Machine-learning estimates, not calculations

We ran ML-r²SCAN+rVV10 on cubic TmMg(100) covered by cubic InTe(110) and found that its ideal work of separation (W_sep) is 2.46 J/m2.